Estimated by a model fitted to DFT

surrogate r²SCAN+rVV10 gives NiAl(110) on corundum-structured Al₂O₃(0001) (remark: this method failed a lab check: a work of adhesion's change between two substrates) a separation work of 1.34 J/m².